Estimated by a model fitted to DFT

hexagonal LaZn₅ (101̄0) deposited on orthorhombic CoGe₂ (111)
functional: estimated r2SCAN+rVV10
interface separation energy: 2.39 J/m^2

cubic CsCl (100) deposited on orthorhombic Ca₂SnO₄ (010)
functional: estimated r2SCAN+rVV10
interface separation energy: 0.65 J/m^2

tetragonal ZrAl₃ (101) deposited on cubic InP (110)
functional: estimated r2SCAN+rVV10
remark: this method failed a lab check: work of separation
interface separation energy: 1.85 J/m^2

L12 VRh₃ (100) deposited on rhombohedral LaCuO₂ (011̄2)
functional: estimated r2SCAN+rVV10
remark: this method failed a lab check: work of separation
interface separation energy: 2.28 J/m^2